Within ML-HSE06 with spin–orbit coupling, a Cd₀.₆₂₅Zn₀.₃₇₅Se/In₀.₉₃₇₅Ga₀.₀₆₂₅As₀.₂₅P₀.₇₅ heterostructure on InP(001) (remark: this method failed a lab check) is found to have a VBO (Zn₀.₃₇₅Cd₀.₆₂₅Se − In₀.₉₃₇₅Ga₀.₀₆₂₅As₀.₂₅P₀.₇₅) of -0.5 eV.
an In₀.₂₅Al₀.₇₅As₀.₄₃₇₅Sb₀.₅₆₂₅/InAs heterostructure on Al₀.₆₈₇₅Ga₀.₃₁₂₅Sb(110) was studied in ML-HSE06 with spin–orbit coupling (remark: this method failed a lab check), where its VBO (In₀.₂₅Al₀.₇₅As₀.₄₃₇₅Sb₀.₅₆₂₅ − InAs) equals 0.1 eV.
Within ML-HSE06 with spin–orbit coupling, an In₀.₁₂₅Al₀.₀₆₂₅Ga₀.₈₁₂₅As/In₀.₄₃₇₅Al₀.₅₆₂₅As₀.₄₃₇₅P₀.₅₆₂₅ heterostructure on InAs₀.₅₆₂₅P₀.₄₃₇₅(001) (remark: this method failed a lab check) is found to have a VBO (In₀.₁₂₅Al₀.₀₆₂₅Ga₀.₈₁₂₅As − In₀.₄₃₇₅Al₀.₅₆₂₅As₀.₄₃₇₅P₀.₅₆₂₅) of 0.5 eV.
a GaSb₀.₄₃₇₅As₀.₅₆₂₅/GaAs heterostructure on GaAs₀.₁₂₅Sb₀.₈₇₅(001) was studied in ML-HSE06 with spin–orbit coupling (remark: this method failed a lab check), where its VBO (GaAs₀.₅₆₂₅Sb₀.₄₃₇₅ − GaAs) equals 0.1 eV.
Hg0.5625Zn0.4375S/AlAs0.6875P0.3125 on GaAs(001) was studied in ML-HSE06 with spin–orbit coupling (remark: this method failed a lab check), where its VBO (Hg₀.₅₆₂₅Zn₀.₄₃₇₅S − AlAs₀.₆₈₇₅P₀.₃₁₂₅) equals -0.4 eV.
Within ML-HSE06 with spin–orbit coupling, a Ge₀.₅₃₁₂₅Si₀.₄₆₈₇₅/Al₀.₅Ga₀.₅As₀.₅Sb₀.₅ heterostructure on Si₀.₇₅Ge₀.₂₅(001) (remark: this method failed a lab check) is found to have a VBO (Si₀.₄₆₈₇₅Ge₀.₅₃₁₂₅ − Al₀.₅Ga₀.₅As₀.₅Sb₀.₅) of -0.3 eV.
Within ML-HSE06 with spin–orbit coupling, a Ga₀.₃₁₂₅In₀.₆₈₇₅P/In₀.₀₆₂₅Al₀.₂₅Ga₀.₆₈₇₅As₀.₄₃₇₅Sb₀.₅₆₂₅ heterostructure on InP(001) (remark: this method failed a lab check) is found to have a VBO (In₀.₆₈₇₅Ga₀.₃₁₂₅P − In₀.₀₆₂₅Al₀.₂₅Ga₀.₆₈₇₅As₀.₄₃₇₅Sb₀.₅₆₂₅) of -0.7 eV.
GaAs0.625P0.125Sb0.25/ZnSe on Ge(110) was studied in ML-HSE06 with spin–orbit coupling (remark: this method failed a lab check), where its VBO (GaAs₀.₆₂₅P₀.₁₂₅Sb₀.₂₅ − ZnSe) equals 1.3 eV.